Estimates from a network trained on simulations for materials that may not exist (not calculations)

ML-r2SCAN run on monoclinic RbNaAgH₃ (space group C2/c) finished: valence-band hole effective mass = 1.42 mₑ
ML-r2SCAN+U run on monoclinic MgScIn₂GePO₈ (space group P2₁/c) finished: valence-band hole effective mass = 2.61 mₑ